# Learned estimates of DFT results for materials that may not exist (not first-principles results)

ML-r2SCAN+rVV10 predicts that RuAl(110) bonded to RuSi(110) (caesium chloride structure) (remark: this method failed a lab check) has a work of separation of 4.24 J/m².

ML-r2SCAN+rVV10 predicts that 1L-ZrS<sub>3</sub> contacted by NiSi<sub>2</sub>(111) has a unrelaxed work of separation of 0.37 J/m².

ML-r2SCAN+rVV10 gives K6La4YScTe12 (Pca21) an energy of formation of -1.65 eV/atom.

ML-r2SCAN predicts that GaSb(100) with a ReB<sub>2</sub> overlayer has an interface energy of 2.62 J/m².

ML-r2SCAN+U+rVV10 gives KTl<sub>2</sub>PuBr<sub>6</sub> (P2<sub>1</sub>/c, no. 14) a mean electron mass of 31 m_e.

ML-r2SCAN gives a crystalline Mo<sub>3</sub>NbN<sub>4</sub>/amorphous Al<sub>2</sub>O<sub>3</sub> stack (remark: a learned potential made the glass) a unrelaxed work of separation of 1.53 J/m².

ML-r2SCAN predicts that (Ga₂O₃)₀.₆₈(In₂O₃)₀.₁₈(Y₂O₃)₀.₁₄ glass (remark: a learned potential made the glass) has a static dielectric constant of 13.2.

ML-r2SCAN+rVV10 gives a-La<sub>0.46</sub>Ti<sub>0.41</sub>Si<sub>0.13</sub>O<sub>1.77</sub> (remark: a learned potential made the glass) a formation energy of -3.54 eV/atom.

ML-r2SCAN predicts that HfNiPdW (P63mc) has a predicted band gap of 0.00 eV.

ML-r2SCAN+rVV10 with HSE06 band edges gives Fm-3m TiN(100) on I4/mmm Dy2O2Te(103) (remark: this method failed a lab check; 4f levels left out) an electron barrier of 0.27 eV.

ML-r2SCAN predicts that BP(001) with an AuIn<sub>2</sub> overlayer has an interface energy of 1.12 J/m².

ML-r2SCAN gives La<sub>6</sub>Al<sub>2</sub>SiS<sub>14</sub> (P3, no. 143) (temp. 300 K) an isotopically pure lattice thermal conductivity of 2.12 W/(m K).